{"formula": "largely disordered Zn₃Nb–HfO₂ interface", "xc": "ML-r2SCAN", "remark": "a learned potential made the glass; this method failed a lab check", "eWF [eV]": 3.85}
{"formula": "crystalline Ir3Ru on amorphous ZrO2", "xc": "ML-r2SCAN", "remark": "a learned potential made the glass; this method failed a lab check", "eWF [eV]": 4.91}
{"formula": "Nb3Ru on amorphous SiO2", "xc": "ML-r2SCAN", "remark": "a learned potential made the glass; this method failed a lab check", "eWF [eV]": 3.96}
{"formula": "NbTi–SiO₂ interface", "xc": "ML-r2SCAN", "remark": "a learned potential made the glass; this method failed a lab check", "eWF [eV]": 3.89}
{"formula": "Ru₃Lu–HfSiO₄ interface", "xc": "ML-r2SCAN", "remark": "a learned potential made the glass; this method failed a lab check", "eWF [eV]": 4.04}
{"formula": "largely disordered NiLa–ZrO₂ interface", "xc": "ML-r2SCAN", "remark": "a learned potential made the glass; this method failed a lab check", "eWF [eV]": 3.52}
{"formula": "SbTc on amorphous ZrO2", "xc": "ML-r2SCAN", "remark": "a learned potential made the glass; this method failed a lab check", "eWF [eV]": 4.58}
{"formula": "largely disordered LuNb–HfO₂ interface", "xc": "ML-r2SCAN", "remark": "a learned potential made the glass; this method failed a lab check", "eWF [eV]": 3.42}
{"formula": "crystalline WHfC₂–HfSiO₄ interface", "xc": "ML-r2SCAN", "remark": "a learned potential made the glass; this method failed a lab check", "eWF [eV]": 4.26}
{"formula": "crystalline TaVN₂–Al₂O₃ interface", "xc": "ML-r2SCAN", "remark": "a learned potential made the glass; this method failed a lab check", "eWF [eV]": 3.42}
{"formula": "crystalline MoScN₂–ZrO₂ interface", "xc": "ML-r2SCAN", "remark": "a learned potential made the glass; this method failed a lab check", "eWF [eV]": 3.66}
{"formula": "crystalline Ir3MoN4 on amorphous Al2O3 with 2 O/nm² between them", "xc": "ML-r2SCAN", "remark": "a learned potential made the glass; this method failed a lab check", "eWF [eV]": 4.93}
{"formula": "largely disordered BeZr on amorphous ZrO2 with 7 O/nm² between them", "xc": "ML-r2SCAN", "remark": "a learned potential made the glass; this method failed a lab check", "eWF [eV]": 3.58}
{"formula": "largely disordered Ba₃Ir–HfO₂ interface, with 2 interfacial O atoms per nm²", "xc": "ML-r2SCAN", "remark": "a learned potential made the glass; this method failed a lab check", "eWF [eV]": 3.24}
{"formula": "La₃Ir–HfO₂ interface, with 4.5 interfacial O atoms per nm²", "xc": "ML-r2SCAN", "remark": "a learned potential made the glass; this method failed a lab check", "eWF [eV]": 3.31}
{"formula": "Nb₃In–SiO₂ interface", "xc": "ML-r2SCAN", "remark": "a learned potential made the glass; this method failed a lab check", "eWF [eV]": 4.10}
{"formula": "MnZr on amorphous Al2O3", "xc": "ML-r2SCAN", "remark": "a learned potential made the glass; this method failed a lab check", "eWF [eV]": 3.60}
{"formula": "crystalline PtRu–ZrO₂ interface", "xc": "ML-r2SCAN", "remark": "a learned potential made the glass; this method failed a lab check", "eWF [eV]": 4.92}
{"formula": "GaNb–ZrO₂ interface", "xc": "ML-r2SCAN", "remark": "a learned potential made the glass; this method failed a lab check", "eWF [eV]": 4.08}
{"formula": "Mn₃Ta–ZrO₂ interface, with 4.5 interfacial O atoms per nm²", "xc": "ML-r2SCAN", "remark": "a learned potential made the glass; this method failed a lab check", "eWF [eV]": 4.20}
{"formula": "AlAu on amorphous Al2O3 with 7 O/nm² between them", "xc": "ML-r2SCAN", "remark": "a learned potential made the glass; this method failed a lab check", "eWF [eV]": 4.46}
{"formula": "Ni3W on amorphous SiO2", "xc": "ML-r2SCAN", "remark": "a learned potential made the glass; this method failed a lab check", "eWF [eV]": 4.32}
{"formula": "largely disordered Ni3Tl on amorphous HfO2", "xc": "ML-r2SCAN", "remark": "a learned potential made the glass; this method failed a lab check", "eWF [eV]": 4.21}
{"formula": "Ti₃Hf–SiO₂ interface", "xc": "ML-r2SCAN", "remark": "a learned potential made the glass; this method failed a lab check", "eWF [eV]": 3.73}
{"formula": "AlSc–ZrO₂ interface", "xc": "ML-r2SCAN", "remark": "a learned potential made the glass; this method failed a lab check", "eWF [eV]": 3.64}
{"formula": "MgAl–Al₂O₃ interface", "xc": "ML-r2SCAN", "remark": "a learned potential made the glass; this method failed a lab check", "eWF [eV]": 3.44}
{"formula": "Pd3Cu on amorphous Al2O3", "xc": "ML-r2SCAN", "remark": "a learned potential made the glass; this method failed a lab check", "eWF [eV]": 4.94}
{"formula": "Zn₃Ta–SiO₂ interface", "xc": "ML-r2SCAN", "remark": "a learned potential made the glass; this method failed a lab check", "eWF [eV]": 4.04}
{"formula": "Ag₃Mo–ZrO₂ interface, with 4.5 interfacial O atoms per nm²", "xc": "ML-r2SCAN", "remark": "a learned potential made the glass; this method failed a lab check", "eWF [eV]": 4.92}
{"formula": "CdMg–ZrO₂ interface", "xc": "ML-r2SCAN", "remark": "a learned potential made the glass; this method failed a lab check", "eWF [eV]": 3.51}
{"formula": "Co₃W–ZrO₂ interface", "xc": "ML-r2SCAN", "remark": "a learned potential made the glass; this method failed a lab check", "eWF [eV]": 4.30}
{"formula": "GaZr–Al₂O₃ interface", "xc": "ML-r2SCAN", "remark": "a learned potential made the glass; this method failed a lab check", "eWF [eV]": 3.82}